Estimates, from a fitted model

For each compound: ML-estimated Young's modulus E [gigapascals]; ML-estimated average atomic volume [Å³ per atom]; ML-estimated Debye temperature θ_D [kelvins]; ML-estimated enthalpy of formation ΔH_f [eV/atom]; ML-estimated bulk modulus [gigapascals]
SiMo | 330 14.00 598 -0.42 224
Al4Zr3Si4 | 210 16.64 538 -0.62 117
HfNiSb | 160 17.40 284 -0.67 131
Nb9.68Co3.32 | 230 16.12 399 -0.09 207
orthorhombic P5Ga6 (Immm) | 120 20.2 398 -0.46 76
cubic Ti2V8SiO9 (Fm-3m) | 240 10.31 600 -2.24 187
Mg2.98Y0.02Sb1.5Bi0.5 | 38 26.5 206 -0.46 41.5
Ho3Ga5S12 | 79 21.6 304 -1.46 63
Fm-3m Ta0.98V0.02C | 511 10.98 597 -0.73 345
Ru2N2O | 220 10.56 451 -0.18 235
ordered Ta0.5Nb0.5CoO4 | 240 11.15 510 -2.26 190
Ta0.04Cr0.96B | 503 8.70 887 -0.47 272
Ba3Rh(InN)3 | 66 23.5 212 -0.57 56
TaZrHfNbTiN5 | 420 10.99 561 -1.64 282
NiV | 220 12.13 448 -0.13 187
Ti7Ta3C7N3 | 490 10.44 736 -1.21 277
Ce4Ga2O9 | 130 15.56 377 -3.30 117
HoCd3 | 76 23.0 213 -0.33 64
ZrNbTaRuVC5 | 390 11.04 576 -0.54 279
Y2AsRu9 | 200 15.96 322 -0.19 205
Nb2.2Mn0.8 | 170 16.42 351 -0.05 198
MgZnPdSe4 | 54 22.6 233 -0.73 58
Ba3Yb6LuSi10 | 90 24.3 262 -0.69 59
GdNi2.46Fe0.54 | 130 15.17 288 -0.31 116
AlCo3N | 250 10.25 500 -0.43 210
Cr6Co5Fe | 250 11.64 491 0.00 196
Zr7Ta3C7N3 | 450 12.17 633 -1.27 252
Ge0.1Pb0.9Se0.6S0.4 | 62 27.4 175 -0.48 48.3
Y3ScMg | 61 29.1 253 -0.10 44.0
Ti0.2Nb0.8C | 500 10.87 817 -0.80 290
FeBaGe | 47 25.6 192 -0.38 35.4
Yb1.7Sc0.3Si2O7 | 190 12.34 508 -3.50 153